{"formula": "triclinic CaGe2O5(010)/rhombohedral Ni3C(10-14)", "xc": "ML-r²SCAN+rVV10", "remark": "this method failed a lab check", "interface separation energy [J/m²]": 1.77}